# Values estimated by a neural network for real and hypothetical materials

Rh-doped Cu at 650 K by ML-DFT (r2SCAN) => free energy of segregation to grain boundaries -0.13 eV
Ta-doped Pd at 500 K by ML-DFT (r2SCAN) => free energy of segregation to grain boundaries -0.06 eV
Br-doped Mo at 400 K by ML-DFT (r2SCAN) => free energy of segregation to grain boundaries -1.82 eV
In-doped Pd at 550 K by ML-DFT (r2SCAN) => free energy of segregation to grain boundaries -0.11 eV
Mg-doped Pt at 750 K by ML-DFT (r2SCAN) => free energy of segregation to grain boundaries 0.05 eV
Na-doped Ru at 650 K by ML-DFT (r2SCAN) => free energy of segregation to grain boundaries -0.94 eV
Au in Cu at 400 K by ML-DFT (r2SCAN) => free energy of segregation to grain boundaries -0.34 eV
La-doped Ag at 450 K by ML-DFT (r2SCAN) => free energy of segregation to grain boundaries -0.98 eV